Surrogate-model predictions

## 4H-silicon carbide, Mn(i)–F(C)
estimated DFT-HSE06 results
binding energy (energy cost of separating the pair) for F(C)¹⁺ + Mn(i)⁰ ⇌ (F(C)-Mn(i))¹⁺: 1.73 eV

## monoclinic hafnium oxide (space group P21/c), Fe(i)–Sc(Hf)
estimated DFT-HSE06 results
binding energy (energy cost of separating the pair) for E_F at the CBM: -0.1 eV